compound & space group & system & functional & remark & result \\
\hline
bilayer Li$_{2}$WSe$_{4}$ & - & - & ML-r2SCAN+rVV10 & this method failed a lab check & work of separation 0.205 J/m² \\
bilayer TcAgP2Se6 & - & - & ML-r2SCAN+rVV10 & this method failed a lab check & work of separation 0.273 J/m² \\
cubic Zn$_{3}$Co & Pm$\bar{3}$m & - & ML-r2SCAN+rVV10, from the Fermi surface & - & mean plasma frequency 4.37 eV \\
orthorhombic ordered Ba$_{2.5}$Sr$_{0.5}$Fe$_{2}$O$_{6}$ & Cmmm & - & ML-r2SCAN+U & - & predicted band gap 2.36 eV \\
Ni$_{3}$P(110) (I$\bar{4}$)/Ga$_{2}$O$_{3}$(100) (C2/m) junction & - & - & ML-r2SCAN+rVV10 & this method failed a lab check & work of separation 0.94 J/m² \\
VPt$_{2}$ on a ZnO(000$\bar{1}$) substrate & - & - & ML-r2SCAN with HSE06 band edges & this method failed a lab check & electron barrier 0.25 eV \\
tetragonal GaCuCo$_{2}$(114) slab & I4/mmm & - & ML-r²SCAN & - & work function 4.59 eV \\
TiO$_{2}$(101) (I4$_{1}$/amd) covered by Ti(0001) (P6$_{3}$/mmc) & - & - & ML-r2SCAN+rVV10 with HSE06 band edges & this method failed a lab check & electron barrier 0.06 eV \\
cubic GaP & F$\bar{4}$3m & substitutional Ge impurity at the P site ($\mathrm{Ge_{P}}$) & ML-r²SCAN & further charges may be stable & transition level above valence band (0/-1) 0.32 eV \\
Pb(001) on top of orthorhombic perovskite-type LaScO$_{3}$(001) & - & - & ML-r2SCAN+rVV10 with HSE06 band edges & - & electron barrier 2.51 eV \\
rhombohedral InSI & R3m & - & ML-r2SCAN+rVV10 & - & electron effective mass 0.36 m_e \\
amorphous Ag71Zr16Co13 oxide & - & - & ML-r2SCAN+rVV10 & a learned potential made the glass & density 7.10 g/cm³ \\
glassy aluminum-silicon-tellurium-selenium (23 at.% Al, 24 at.% Si, 9 at.% Te and 44 at.% Se) & - & - & an ML model of a learned potential & - & density 3.50 g/cm³ \\
glassy ITZO (In:Sn:Zn = 67:23:10) & - & - & ML-r2SCAN+rVV10 & a learned potential made the glass & density 6.74 g/cm³ \\
Gd9Mg3Al5Se6O18 & C2/m & - & ML-r²SCAN & - & electronic permittivity by r2SCAN 5.05 \\
LiF(100) (Fm$\bar{3}$m)/MoTe$_{2}$(0001) (P6$_{3}$/mmc) heterostructure & - & - & ML-r2SCAN+rVV10 with HSE06 band edges & - & valence offset (film less substrate) -4.39 eV \\
ML h-BN supported on Td-WTe$_{2}$ & - & - & ML-r2SCAN+rVV10 & - & unrelaxed work of separation 0.25 J/m² \\
monoclinic WAsO$_{4}$F & C2/m & - & ML-r2SCAN+U & - & electron effective mass 2.09 m_e \\
tetragonal SnSrSb$_{2}$ & I4/mcm & - & ML-r2SCAN+rVV10 & - & shear modulus 21.1 GPa \\
Cu$_{3}$Sn(001) (Pmmn)/CaS(100) (Fm$\bar{3}$m) junction & - & - & ML-r2SCAN+rVV10 & this method failed a lab check & work of separation 0.62 J/m² \\
amorphous Si49Sb28Mg17W6 oxide & - & - & ML-r2SCAN+rVV10 & a learned potential made the glass & Young's modulus 70 GPa \\
rhombohedral ordered CdSe$_{0.25}$Te$_{0.75}$ & R3m & Te self-interstitial ($\mathrm{Te_{i}}$) & ML-r2SCAN+rVV10 with HSE06 band edges & further charges may be stable & transition level above valence band (+1/0) 0.22 eV \\
glassy Si-Sc-Ta-O (cation ratio Si:Sc:Ta = 39:33:28) & - & - & an ML model of a learned potential & - & density 4.32 g/cm³ \\
GeO2 & Fddd & (113) surface & ML-r2SCAN+rVV10 & - & ionization potential 8.08 eV \\
triclinic WFeLaNaO$_{6}$ & P1 & - & ML-HSE06 & - & electronic permittivity 4.50 \\
orthorhombic Ag$_{2}$SbSe$_{3}$ & Pnma & - & ML-r2SCAN+rVV10 & - & predicted band gap 0.00 eV \\
MgSc2H6 & R-3m & - & ML-r²SCAN & - & bulk modulus 83 GPa \\
trigonal Nb$_{2}$La$_{18}$Si$_{2}$Te$_{21}$As$_{6}$P$_{3}$ & P3m1 & - & ML-r2SCAN+rVV10 & - & plasma frequency 0.85 eV \\
triclinic Ga$_{2}$Sc$_{2}$ZrMgN$_{6}$ & P$\bar{1}$ & - & ML-r²SCAN & - & electron effective mass 0.70 m_e \\
rhombohedral Ga$_{2}$ZnSe$_{2}$S$_{2}$ & R$\bar{3}$m & - & ML-r2SCAN+rVV10, averaged at 300 K & - & mean hole mass 1.64 mₑ \\
Ca0.5Pb0.5HfO3/Ba0.5Sr0.5HfO3 on BaZr0.25Ti0.75O3(001) & - & - & an ML model of a dielectric-dependent hybrid with spin–orbit coupling & this method failed a lab check & electron barrier from the first layer into the second 0.14 eV \\
glassy W-Hf-Sn-O (cation ratio W:Hf:Sn = 51:31:18) & - & - & ML-r²SCAN & a learned potential made the glass & static dielectric constant 11.8 \\